{"formula": "C9H14BrN", "sg": "P21", "xc": "ML-r²SCAN+rVV10", "bulk modulus B0 [GPa]": 12}
{"formula": "Zn14GaAl", "sg": "P4/mmm", "xc": "ML-r2SCAN", "bulk modulus B0 [GPa]": 82}